ML estimates for possibly hypothetical materials (not calculations):

ML-r²SCAN+rVV10 with HSE06 band edges gives the Ag₂BaSnSe₄(001)/RbTbS₂(101̄4) heterointerface (remark: 4f levels left out) a barrier height for holes going from Ag₂BaSnSe₄ to RbTbS₂ of 1.31 eV.
ML-r²SCAN+rVV10 gives a Cr(110) contact to phosphorene monolayer a work per unit area to rigidly separate the interface of 5.05 J/m^2.
ML-r2SCAN predicts that Ca5P3H (space group P63/mcm) has a predicted bandgap energy of 0.91 eV.
ML-r2SCAN gives Ga and Mo on each other's sites in Mo3Ga2 (space group P4/mbm) (charge: 0) a close anti-site pair energy of 2.20 eV.
ML-r2SCAN predicts that orthorhombic MgTl₂Cd (space group Pbam, no. 55) has a K0 of 40.8 GPa.
ML-r2SCAN predicts that orthorhombic BaY₂AgAu₂Al₃ (space group Amm2, no. 38) has a Drude plasma frequency of 3.54 eV.
ML-r²SCAN+rVV10 predicts that a Cr(100) contact to SnS monolayer has a work per unit area to rigidly separate the interface of 4.76 J/m^2.
ML-r2SCAN gives Pt₂Ga₃ in contact with Cd₂SeTe(001) a γ_int of 0.73 J/m^2.